# Learned estimates of DFT results (not simulated directly)

Formula  Symmetry  System  Functional  Remark  Result
luzonite-type InGa3N4  -  indium monovacancy  ML-HSE06 hybrid DFT  further charges may be stable  acceptor ionization energy (−/0) 1.5 eV
Pnma CaSc2O4(001)/P21/m V2O5(001) interface  -  -  ML-r2SCAN+rVV10  this method failed a lab check  work of separation per unit area 0.6 J/m^2
tetragonal MnCu5AgBe3  P4mm, no. 99  -  ML-r2SCAN meta-GGA  -  shear elastic modulus 60 GPa
amorphous CoHfGe alloy (atomic ratio Co:Hf:Ge = 64:13:23)  -  -  ML-r2SCAN meta-GGA  a learned potential made the glass; the modulus is about 15% above a fully relaxed glass's  tensile modulus 138 GPa
monoclinic C8H18N8O4S2  P21/c, no. 14  -  ML-r2SCAN+rVV10  -  electron band mass 6 m0
a-GeTeS (atomic ratio Ge:Te:S = 50:21:29)  -  -  ML-r2SCAN+rVV10  a learned potential made the glass  density (d) 4.5 g/cm3
film of NiAs on AlGaN2(0001)  -  -  ML-r2SCAN meta-GGA  -  γ_int 1.5 J/m^2
monoclinic Dy2Mo4O15 (31-1) surface  C2, no. 5  -  an ML model of the study of adsorption in HSE06 (starting from r2SCAN's structures)  -  HSE06 adsorption energy of H -0.5 eV
CaMo3F20  P-1  -  ML-r2SCAN+U  without LO-TO splitting  highest-frequency Γ mode without LO–TO splitting 799 1/cm
TaRh3 on GaP(110)  -  -  ML-r2SCAN meta-GGA  -  γ_int 0.4 J/m^2
Al0.375Ga0.625Sb/In0.25Al0.75As0.25Sb0.75 on InP(001)  -  -  ML-HSE06 + spin-orbit coupling  this method failed a lab check  conduction band lineup (In0.25Al0.75As0.25Sb0.75 measured from Al0.375Ga0.625Sb) -0.1 eV
Pbcn W2C(101) on P63/mmc BN(0001)  -  -  ML-r2SCAN+rVV10  this method failed a lab check  work of separation per unit area 0.7 J/m^2
cubic AlCr4O8 (311) surface  F-43m, no. 216  -  ML-r2SCAN meta-GGA  -  work function φ 5.3 eV
β-AlGa0.75In0.25O3/β-Al0.75In0.5Ga0.75O3 interface on a (001) β-Al0.5Ga1.5O3 substrate  -  -  an ML model of a dielectric-dependent hybrid + spin-orbit coupling  this method failed a lab check  conduction band lineup (β-Al0.75In0.5Ga0.75O3 measured from β-AlIn0.25Ga0.75O3) -0.5 eV
tetragonal YMgInS4  P4122, no. 91  Y–In antisite pair, charge: 0  ML-r2SCAN+rVV10  -  antisite pair formation energy (nearby sites) 0.1 eV
wurtzite-type BeO(11−20)/Al3Sc(111) interface  -  -  ML-r2SCAN+rVV10 with HSE06 band edges  -  electron injection barrier 4.6 eV
monoclinic Mg4Sn6Pt7  P21/c, no. 14  Pt–Mg antisite pair, charge: 0  ML-r2SCAN meta-GGA  -  antisite pair formation energy (nearby sites) 1.7 eV
ZnAlF5  Immm  -  ML-r2SCAN+U  -  ΔHf -3.3 eV per atom
SnMg3Ga2  P6/mmm  -  ML-r2SCAN meta-GGA  -  K0 50 GPa
cubic Ba2Sr6Pd  Fm-3m, no. 225  -  ML-r2SCAN meta-GGA  -  shear elastic modulus 7 GPa
crystalline WC on amorphous HfSiO4 with 2 O/nm² between them  -  -  ML-r2SCAN meta-GGA  a learned potential made the glass; this method failed a lab check  effective work function 5.2 eV
monoclinic Sc2ZrGe  P21/m, no. 11  -  ML-r2SCAN meta-GGA  -  predicted band-gap energy 0.0 eV
Pm-3m FeCo(110) contact to P63/m PrBr3(10-10)  -  -  ML-r2SCAN+rVV10 with HSE06 band edges  this method failed a lab check; 4f levels left out  electron injection barrier 1.2 eV
rhombohedral MgHPO3·6H2O (10-14) surface  R3, no. 146  -  ML-r2SCAN+rVV10  -  surface energy σ 0.4 J/m^2
orthorhombic Ce2InTe  Cmcm, no. 63  -  ML-r2SCAN meta-GGA  -  predicted band-gap energy 0.0 eV
tetragonal Co4Ir (101) surface  I4/m, no. 87  -  ML-r2SCAN meta-GGA  -  surface energy σ 2.6 J/m^2
orthorhombic Ga5As3S3  Pmm2, no. 25  at 300 K  ML-r2SCAN+rVV10  -  monoisotopic lattice thermal conductivity 13 W/m·K
LiSbF6  Ia-3  -  ML-r2SCAN meta-GGA  -  predicted band-gap energy 6.2 eV
monoclinic Ba6Y2Al4O15  P2/c, no. 13  -  ML-r2SCAN meta-GGA  -  ΔHf -3.3 eV per atom
triclinic Be2Nb2O7  P-1, no. 2  -  ML-r2SCAN meta-GGA  -  ion-clamped dielectric constant 4.6
amorphous In61P39 oxide  -  -  ML-r2SCAN+rVV10  a learned potential made the glass  tensile modulus 79 GPa
tetragonal MgB2O4  I-4, no. 82  -  ML-r2SCAN, quasi-harmonic to first order  -  mean linear thermal expansion coefficient at room temperature from r2SCAN 5 ×10⁻⁶ K⁻¹